Within ML-r2SCAN+rVV10, MgSb8 (R-3, rhombohedral) is found to have an estimated band gap of 0.00 eV.
ScPtCu (Cmcm, orthorhombic) was studied in ML-r²SCAN, where its estimated band gap equals 0.00 eV.